Crystal  Symmetry  Method  Energy of formation including the spin-orbit interaction [eV/atom]
AlSc3Zn3  Imm2, orthorhombic  ML-r2SCAN meta-GGA  -0.41
Au2BLi  P1, triclinic  ML-r2SCAN meta-GGA  -0.22
In3La11Pd7Ru2  Pm, monoclinic  ML-r2SCAN meta-GGA  -0.69
Ge2Ir2Mn3  C2/m  ML-r2SCAN meta-GGA  -0.29
Co2GeIr  P4/mmm, tetragonal  ML-r2SCAN meta-GGA  -0.01
GdMg2S6Sb  P1, triclinic  ML-r2SCAN+U  -1.31
Br4I2K2Sn  I4/mmm, tetragonal  ML-r2SCAN+rVV10  -1.22
Pt2GePd  P21/m  ML-r2SCAN meta-GGA  -0.34